the cubic GdSb(100)/cubic CaSe(100) interface was studied in ML-r2SCAN+rVV10 with HSE06 band edges (remark: this method failed a lab check; 4f levels left out), where its electron barrier equals 1.16 eV. the cubic VIr3(111)/cubic BP(111)B interface was studied in ML-r2SCAN+rVV10 with HSE06 band edges (remark: this method failed a lab check), where its electron barrier equals 1.16 eV. Within ML-r2SCAN+rVV10 with HSE06 band edges, the tetragonal Ti5Te4(110)/tetragonal Ba2CaWO6(101) interface, fit 3 (remark: this method failed a lab check) is found to have an electron barrier of 0.99 eV. the cubic Al(110)/monoclinic LaNbO4(010) interface was studied in ML-r2SCAN+rVV10 with HSE06 band edges (remark: this method failed a lab check), where its electron barrier equals 0.45 eV. Within ML-r2SCAN+rVV10 with HSE06 band edges, the tetragonal In(101)/monoclinic TiS3(001) interface (remark: this method failed a lab check) is found to have an electron barrier of 0.26 eV. the cubic Yb(111)/orthorhombic Mg2PN3(100) interface was studied in ML-r2SCAN+rVV10 with HSE06 band edges (remark: this method failed a lab check), where its electron barrier equals 2.43 eV. the cubic PtIn2(111)/orthorhombic SrY2O4(101) interface was studied in ML-r2SCAN+rVV10 with HSE06 band edges (remark: this method failed a lab check), where its electron barrier equals 1.99 eV. the hexagonal SrPd5(10-10)/rhombohedral SrZrN2(10-14) interface was studied in ML-r2SCAN+rVV10 with HSE06 band edges (remark: this method failed a lab check), where its electron barrier equals 0.33 eV. Within ML-r2SCAN+rVV10 with HSE06 band edges, the orthorhombic NiSi(001)/hexagonal CaIn2P2(10-10) interface (remark: this method failed a lab check) is found to have an electron barrier of 1.40 eV. the cubic V3Si(110)/orthorhombic Tl2BeF4(001) interface was studied in ML-r2SCAN+rVV10 with HSE06 band edges (remark: this method failed a lab check), where its electron barrier equals 1.63 eV. the monoclinic TaAs2(10-1)/rhombohedral NaInS2(10-14) interface, fit 2 was studied in ML-r2SCAN+rVV10 with HSE06 band edges (remark: this method failed a lab check), where its electron barrier equals 1.28 eV. the tetragonal V3S(110)/cubic SiGe(110) interface was studied in ML-r2SCAN+rVV10 with HSE06 band edges (remark: this method failed a lab check), where its electron barrier equals 0.78 eV. Within ML-r2SCAN+rVV10 with HSE06 band edges, P-6m2 NbN(10-11) on I-42d ZnCN2(110) (remark: this method failed a lab check) is found to have an electron barrier of 2.13 eV. the cubic Ta(110)/monoclinic HfZrO4(10-2) [ferroelectric hafnia (210)] interface was studied in ML-r2SCAN+rVV10 with HSE06 band edges (remark: this method failed a lab check), where its electron barrier equals 1.38 eV. Within ML-r2SCAN+rVV10 with HSE06 band edges, the tetragonal RuO2(100)/tetragonal SrCu2O2(100) interface (remark: this method failed a lab check) is found to have an electron barrier of 2.36 eV. the cubic VRh3(111)/cubic PbS(100) interface was studied in ML-r2SCAN+rVV10 with HSE06 band edges (remark: this method failed a lab check), where its electron barrier equals -0.20 eV. the cubic TiW(110) [bcc (110)]/orthorhombic Mg2SiO4(100) interface was studied in ML-r2SCAN+rVV10 with HSE06 band edges (remark: this method failed a lab check), where its electron barrier equals 2.26 eV. Within ML-r2SCAN+rVV10 with HSE06 band edges, the tetragonal TiSb2(101)/hexagonal MoTe2(0001) interface (remark: this method failed a lab check) is found to have an electron barrier of 0.36 eV. Within ML-r2SCAN+rVV10 with HSE06 band edges, the orthorhombic ZrSi2(021)/orthorhombic BiTaO4(010) interface (remark: this method failed a lab check) is found to have an electron barrier of 1.79 eV. Within ML-r2SCAN+rVV10 with HSE06 band edges, the cubic Ir2P(111)/hexagonal GaS(0001) interface (remark: this method failed a lab check) is found to have an electron barrier of 0.64 eV. the cubic LaNi2(111)/monoclinic La2Si2O7(011) interface was studied in ML-r2SCAN+rVV10 with HSE06 band edges (remark: this method failed a lab check), where its electron barrier equals 2.12 eV. Within ML-r2SCAN+rVV10 with HSE06 band edges, the tetragonal In(110)/cubic SiGe(110) interface (remark: this method failed a lab check) is found to have an electron barrier of 0.85 eV. Fm-3m VH2(111) on R-3m CuAlO2(01-12) was studied in ML-r2SCAN+rVV10 with HSE06 band edges (remark: this method failed a lab check), where its electron barrier equals 1.66 eV. I4/m Ti5Te4(110) on I4/mmm Pr2O2Te(103), fit 2 was studied in ML-r2SCAN+rVV10 with HSE06 band edges (remark: this method failed a lab check; 4f levels left out), where its electron barrier equals 0.85 eV. the orthorhombic ZrGe2(010)/hexagonal InN(10-10) interface was studied in ML-r2SCAN+rVV10 with HSE06 band edges (remark: this method failed a lab check), where its electron barrier equals -0.82 eV. Within ML-r2SCAN+rVV10 with HSE06 band edges, the orthorhombic BaPd(010)/cubic GaAs(110) interface (remark: this method failed a lab check) is found to have an electron barrier of 0.63 eV. Within ML-r2SCAN+rVV10 with HSE06 band edges, P63/mmc Dy(10-10) on Pbca ZnAs(010), fit 2 (remark: this method failed a lab check; 4f levels left out) is found to have an electron barrier of 0.58 eV. Within ML-r2SCAN+rVV10 with HSE06 band edges, Pm-3m TaIr3(110) on Pnna GeAsSe(001) (remark: this method failed a lab check) is found to have an electron barrier of 1.25 eV. Within ML-r2SCAN+rVV10 with HSE06 band edges, the hexagonal Cd(0001)/orthorhombic FeP2(001) interface (remark: this method failed a lab check) is found to have an electron barrier of 0.85 eV. the tetragonal Gd2BiO2(001)/cubic MgO(100) interface was studied in ML-r2SCAN+rVV10 with HSE06 band edges (remark: this method failed a lab check; 4f levels left out), where its electron barrier equals 3.88 eV. Within ML-r2SCAN+rVV10 with HSE06 band edges, Pmmn TaNi3(001) on Ima2 Ca2Al2O5(010) (remark: this method failed a lab check) is found to have an electron barrier of 1.87 eV. Within ML-r2SCAN+rVV10 with HSE06 band edges, P4/mmm TiAl(110) on P-4m2 AlInP2(001) [zincblende (100)] (remark: this method failed a lab check) is found to have an electron barrier of 1.12 eV.